Surrogate-model predictions

compound  theory  remark  work of separation [J/m²]
VB(010) covered by Cu(100)  ML-estimated r2SCAN+rVV10  -  3.58
InTaO<sub>4</sub>(010) covered by Ge<sub>2</sub>As<sub>2</sub>Te<sub>5</sub>(0001)  ML-estimated r2SCAN+rVV10  -  0.46
Na<sub>2</sub>PtO<sub>2</sub>(011) covered by TaSe<sub>3</sub>(001)  ML-estimated r2SCAN+rVV10  this method failed a lab check: work of separation  0.62
Pd<sub>3</sub>Sn(100) covered by Fe<sub>3</sub>Al(110)  ML-estimated r2SCAN+rVV10  -  3.99